Predictions of a model fitted to DFT for known or invented materials

the orthorhombic sodium orthophosphate(120) surface [Pmn2₁, orthorhombic] was studied in ML-r2SCAN+rVV10, where its surface energy equals 0.56 J/m².